Surrogate-model predictions for possibly hypothetical materials

Compound, Symmetry, System, Functional, Result
"C11b TaNi₂(001) on cubic Si(110), lattice match 3", -, -, ML-r²SCAN+rVV10, shortest distance across 2.2 Å
F₃Mo₄O₉, "R3, #146", -, ML-r2SCAN, spin polarisation of current 30 %
YNi3BiPd, Cmm2, -, ML-r2SCAN, interband ε2 (5 eV) 7.4
PdS, "P4₂/m, #84", -, ML-r2SCAN, electron polaron binding 0 meV
Pd2CoPt, Amm2, -, ML-r2SCAN, hydrostatic bulk modulus 197 GPa
Mg₄Ni₂Si₃, "C2/m, #12", -, ML-r2SCAN, elastic constant (C66) 49 GPa
F₆PdZn₂, "Cmce, #64", -, ML-r²SCAN shifted to the HSE06 gap, estimated onset above band gap 0.18 eV
BaCuScTe₃ (001), "Cmcm, #63", from the bulk band edges, ML-HSE06, electron affinity 3.6 eV
AuLa₃Zn₈, "R3m, #160", -, ML-r2SCAN, density 8.0 g/cm³
La₃NSe₃, "C2/m, #12", -, ML-r²SCAN+rVV10, distance to the next conduction band 0.5 eV
S₈TeTi₃, "R3̄m, #166", -, ML-r²SCAN+rVV10, mean phonon frequency 215 cm-1
GaRhY, "P6̄2m, #189", -, ML-r2SCAN, Poisson ratio 0.37